# Approximate values from a learned model for known or invented materials (not simulated directly)

ML-HSE06 gives monoclinic CaB<sub>2</sub>S<sub>4</sub>O<sub>16</sub> (P2<sub>1</sub>/c) an α<sub>e</sub> of 20.3 Å³ per formula unit.

ML-r²SCAN predicts that tetragonal MgAl<sub>5</sub>Ag<sub>2</sub> (I4/mmm) has an imaginary part of the interband dielectric function at 5 eV of 2.21.

ML-r²SCAN predicts that ThCo4Pb (I-4m2) (remark: probably metallic, and in good metals electrons carry most of the heat) has a glass limit of κ<sub>lat</sub> of 0.587 W/(m K).

ML-r²SCAN gives Sr6La3Y2ScO15 (P21212) a cohesive energy of the solid of 6.29 eV per atom.

ML-r²SCAN+U predicts that tetragonal CaGdNiO<sub>4</sub> (I4mm) has a Poisson's ratio (μ) of 0.281.

ML-r²SCAN predicts that monoclinic Si<sub>3</sub>Pt<sub>2</sub>Ga<sub>4</sub> (C2/m) has an energy width ΔE of the hyperbolic window of 0.000 eV.

ML-r²SCAN gives Rb2NaAu2 (Immm) a theoretical density of 5.89 g/cc.

ML-r²SCAN+U and HSE06 gives tetragonal NaFe<sub>8</sub>Ge<sub>7</sub>Mo<sub>8</sub>O<sub>47</sub> (P4<sub>2</sub>nm) a reflectivity below the band gap of 0.158.

ML-r²SCAN predicts that orthorhombic Ca<sub>2</sub>RhNi (Cmmm) has a −ε<sub>1</sub>/ε<sub>2</sub> at 633 nm of 0.17.

ML-r²SCAN gives Y7Ir6 (P4/mmm) a cohesive energy of the solid of 6.32 eV per atom.

ML-r²SCAN predicts that monoclinic HfLaCo<sub>2</sub>B<sub>2</sub> (Pm) has a maximum local moment m<sub>max</sub> of 0.70 μ_B.

ML-r²SCAN shifted to the HSE06 gap predicts that triclinic RbNa<sub>3</sub>Fe<sub>4</sub>Ni<sub>2</sub>O<sub>8</sub> (P-1) has a threshold energy for direct absorption of 10 per micrometer of 3.29 eV.